Compound & Symmetry & Method & Predicted E$_{gap}$ [eV] \\
\hline
BaSr$_{2}$Ta$_{6}$ & P6/mmm & ML-r2SCAN & 0.0 \\
CsTl$_{2}$InF$_{6}$ & R$\bar{3}$m & ML-r2SCAN & 4.7 \\
PbGe$_{2}$O$_{6}$ & P$\bar{3}$1m & ML-r2SCAN & 0.8 \\
O$_{15}$H$_{14}$ClN & Cc & ML-r²SCAN+rVV10 & 4.5 \\
K$_{2}$Pd(OH)$_{6}$ & R$\bar{3}$ & ML-r2SCAN & 2.4 \\
LaMn$_{2}$CuPd$_{2}$O$_{11}$ & Fdd2 & ML-r²SCAN+U & 0.5 \\
Sn$_{5}$AsTe$_{4}$ & I4 & ML-r²SCAN+rVV10 & 0.0 \\
Gd$_{7}$LuBr$_{7}$N$_{4}$Cl & P4/nmm & ML-r²SCAN+U & 0.0 \\
LaSc$_{11}$Al$_{12}$N$_{24}$ & Pm & ML-r2SCAN & 2.8 \\
Lu$_{7}$As$_{3}$Se$_{3}$S$_{3}$ & Ccce & ML-r2SCAN & 0.3 \\
CrSnF$_{7}$ & P2$_{1}$/c & ML-r²SCAN+U & 3.3 \\
CdZnHfS$_{4}$ & Pmn2$_{1}$ & ML-r²SCANh & 2.1 \\